crystal	symmetry	method	result
CSn5Zn4	P4/mmm	ML-r2SCAN meta-GGA	resistivity times mean free path 13 ×10⁻¹⁶ Ω m²
Sm3AuO6	Cm	ML-r2SCAN meta-GGA	cohesive energy with spin-orbit coupling 6.1 eV/atom